Surrogate-model predictions

{"formula": "Pnma ZrPtGe(100)/P-3m1 Sc2C(0001) junction", "xc": "surrogate r²SCAN+rVV10", "work of separation [J/m^2]": 3.38}
{"formula": "Cmcm NiB(010)/P63/mmc TaS2(0001) junction", "xc": "surrogate r²SCAN+rVV10", "work of separation [J/m^2]": 1.34}
{"formula": "P63/mmc Co(0001)/P42/mnm SnO2(110) junction", "xc": "surrogate r²SCAN+rVV10", "remark": "this method failed a lab check: work of separation", "work of separation [J/m^2]": 1.63}
{"formula": "I41/amd Sn(100) on Pm-3m PrHg(110)", "xc": "surrogate r²SCAN+rVV10", "work of separation [J/m^2]": 1.62}
{"formula": "P-31m CaSb2O6(10-12)/I-42m Cu2ZnGeS4(001) junction", "xc": "surrogate r²SCAN+rVV10", "work of separation [J/m^2]": 1}
{"formula": "Fm-3m TaC(100)/Fm-3m InTe(111) junction", "xc": "surrogate r²SCAN+rVV10", "work of separation [J/m^2]": 0.97}
{"formula": "Pm-3m NiAl(110)/F-43m TiNiSn(110) junction", "xc": "surrogate r²SCAN+rVV10", "remark": "this method failed a lab check: work of separation", "work of separation [J/m^2]": 3.82}
{"formula": "Fm-3m Pb(111) on P63/mmc BaAgSb(0001)", "xc": "surrogate r²SCAN+rVV10", "remark": "this method failed a lab check: work of separation", "work of separation [J/m^2]": 0.76}
{"formula": "Pm-3m ZrRh3(110) on Fd-3m Si(100)", "xc": "surrogate r²SCAN+rVV10", "remark": "this method failed a lab check: work of separation", "work of separation [J/m^2]": 4.83}
{"formula": "Pm-3m TmMg(110)/R-3 CaSnO3(01-12) junction", "xc": "surrogate r²SCAN+rVV10", "remark": "this method failed a lab check: work of separation", "work of separation [J/m^2]": 2.85}
{"formula": "Cmcm ScGe(010)/C2/m In2Ge2O7(110) junction", "xc": "surrogate r²SCAN+rVV10", "remark": "this method failed a lab check: work of separation", "work of separation [J/m^2]": 2.26}
{"formula": "C2/m MgV2O6(10-1)/Immm Li2PdO2(001) junction", "xc": "surrogate r²SCAN+rVV10", "work of separation [J/m^2]": 0.69}
{"formula": "Pnma LaRhO3(100)/P31c Si3N4(10-10) junction", "xc": "surrogate r²SCAN+rVV10", "work of separation [J/m^2]": 3.5}
{"formula": "Pmmn Cu3Ge(100)/P-3m1 Zr5Te6(10-11) junction", "xc": "surrogate r²SCAN+rVV10", "work of separation [J/m^2]": 1.01}
{"formula": "P63/mmc Co(0001) on F-43m YPtSb(100)", "xc": "surrogate r²SCAN+rVV10", "remark": "this method failed a lab check: work of separation", "work of separation [J/m^2]": 2.02}
{"formula": "I41md TaAs(103)/Fm-3m Co(100) junction", "xc": "surrogate r²SCAN+rVV10", "work of separation [J/m^2]": 2.91}